# Values estimated by a neural network

With ML-r2SCAN with HSE06 band edges, we obtain for vanadium at the Ge position in CaGe4O9 (space group C2, monoclinic) (remark: further charges may be stable) an ε(1+/0) − Ev of 3.17 eV.
With ML-DD-RSH-CAM, we obtain for the point defect Va_Br in Mg2BrI3 (space group R-3m, rhombohedral) (remark: further charges may be stable) an ε(0/1-) − Ev of 4.28 eV.
Calculations on CaCo3Pt2 (space group P6/mmm) with ML-r2SCAN, from the Fermi surface yield an average unscreened plasma frequency of 4.62 eV.
Calculations on W on Ta's site in ZnTa2O6 (space group Pbcn) with ML-DD-RSH-CAM (remark: further charges may be stable) yield an ε(1+/0) − Ev of 4.13 eV.
Calculations on the Ca-Sr-Rh compound Ca8SrRh2 (space group C2/m, monoclinic) with ML-r²SCAN yield a bulk modulus B0 of 21.6 GPa.
Calculations on ZrHSeBr (space group R3m) with ML-r2SCAN+rVV10 yield a predicted VBM–CBM gap of 2.04 eV.
Calculations on melt-quenched amorphous TiO2-La2O3-Nb2O5 (molar ratio 60.1:21.7:18.2) with ML-r2SCAN+rVV10 (remark: a learned potential made the glass) yield a modulus of elasticity of 93 GPa.
With ML-r2SCAN+rVV10, we obtain for LiO(10-12) covered by Ca3BiN(100), coincidence cell 2 (remark: this method failed a lab check) a work of separation (WoS) of 2.28 J/m².